Task: estimate the ML-r²SCAN result for CuPt$_9$Ti$_2$ (space group P4/mmm, No. 123).
Answer: longitudinal sound speed 4.6 km/s

Task: estimate the ML-r²SCAN result for GaHfY$_2$ (space group P4/mmm, No. 123).
Answer: estimated band gap with spin-orbit coupling 0.0 eV

Q: What does ML-r²SCAN give for a $\mathrm{V_{Mn}}^{0}$ center in MnGe (space group P2$_1$3, No. 198) (μ_Mn at the Mn-rich limit)?
A: The unrelaxed formation energy is 1.0 eV.

Task: estimate the ML-r²SCAN result for Cd$_2$Hg (space group I4/mmm, No. 139).
Answer: elastic constant (C66) 12 GPa

Q: What does ML-r²SCAN give for Ni$_3$Co$_9$Fe$_2$Ga$_6$ZnHf$_3$ (space group P-3m1, No. 164)?
A: The Young's modulus is 211 GPa.

Q: What does ML-r²SCAN give for Si5GeSn (space group P4/mmm)?
A: The absorption of a small sphere in water (400 to 700 nm) is 7.5 μm²/μm³.

Q: What does ML-r²SCAN+rVV10 give for amorphous Te-Si-Ge (22 at.% Si and 4 at.% Ge, balance Te) (remark: a learned potential made the glass)?
A: The mean coordination is 3.

Task: estimate the ML-r²SCAN result for PtIrGe (space group Pnma, No. 62).
Answer: interband ε2 (1.25 eV) 28

Q: What does ML-r²SCAN give for Ir$_2$Pt$_3$Mo$_4$ (space group C2/m, No. 12)?
A: The plasmonic quality −ε1/ε2 at 633 nm is 0.1.

Q: What does ML-r²SCAN+SOC give for SrP2O6 (space group P-31m)?
A: The conduction spin splitting coefficient α is 0.000 eV Å.

Q: What does ML-r²SCAN+rVV10 give for a film of TiN(100) [Fm-3m] on PbSe(100) [Fm-3m], lattice match 2?
A: The interface dipole is -0.6 eV.

Task: estimate the ML-r²SCAN result for YBi$_2$Tb (space group Fm-3m, No. 225).
Answer: elastic constant (C44) 31 GPa